# Learned estimates of DFT results for possibly hypothetical materials

| Crystal | Symmetry | Theory | Estimated band gap [eV] |
|---|---|---|---|
| orthorhombic Ba₃Sr₃Mo₂O₁₂ | Pbcm, No. 57 | ML-HSE06 hybrid DFT | 3.57 |
| orthorhombic Cs₃AlSb₂ | Pnma, No. 62 | ML-HSE06 hybrid DFT | 1.36 |